These calculated values have been blurred a little, so none is exact

At the approximate HSE06 hybrid DFT level, B on the Si site next to Be on the Si site (BSi–BeSi) in 4H-silicon carbide [P6_3mc, no. 186] shows a (−/2−) double acceptor level below the conduction band of 1.84 eV.

According to approximate HSE06 hybrid DFT, Mg on the Si site next to Mg on the Si site (MgSi–MgSi) in quartz (silica) [P3_221, no. 154] (remark: Mg_Si–Mg_Si(-3) may not be converged; Mg_Si–Mg_Si(-4) may not be converged; Mg_Si–Mg_Si can rearrange into a lower defect) has a (3−/4−) transition level below the conduction band of 2.33 eV.

According to approximate HSE06 hybrid DFT, an As antisite on the B site next to Si on the B site (AsB–SiB) in zinc-blende boron arsenide has a (0/−) acceptor level below the conduction band of -0.41 eV.

According to approximate HSE06 hybrid DFT, W on the Hf site next to the O self-interstitial (W_Hf–O_i) in baddeleyite-type hafnium oxide has a (0/−) acceptor level below the conduction band of 1.64 eV.

According to approximate HSE06 hybrid DFT, C on O's site next to Zn on Al's site in α-Al2O3 [R-3c] (remark: C_O–Zn_Al(+5) may not be converged; C_O–Zn_Al(+3) has rearranged away from the named sites; the host may rearrange around C_O–Zn_Al(+5)) has a (5+/3+) transition level below the conduction band of 7.26 eV.

At the approximate HSE06 hybrid DFT level, Ge on the Zr site (GeZr) in monoclinic zirconia [P2_1/c, no. 14] shows a (0/2−) transition level below the conduction band of 1.3 eV.

According to approximate HSE06 hybrid DFT, Li on the Al site next to Mg on the Al site (LiAl–MgAl) in wurtzite aluminum nitride [P6_3mc, no. 186] has a (−/2−) double acceptor level below the conduction band of 3.99 eV.

At the approximate HSE06 hybrid DFT level, La on Hf's site next to a vacancy of O in HfZrO4 [Pc] (an ordered alloy) shows a (+/0) donor level below the conduction band of 1.59 eV.

At the approximate HSE06 hybrid DFT level, B on Si's site next to a vacancy of O in HfSiO4 [I41/amd] shows a (0/−) acceptor level below the conduction band of 2.22 eV.